{"formula": "ordered Ga0.75Al0.25P", "sg": "I-42m", "case": "H interstitial (H_i)", "xc": "an ML model of the study of a defect (r²SCAN+rVV10, against HSE06's band edges)", "remark": "further charges may be stable", "ΔE_f of the defect at midgap under optimal growth conditions for its formation [eV]": 2.22}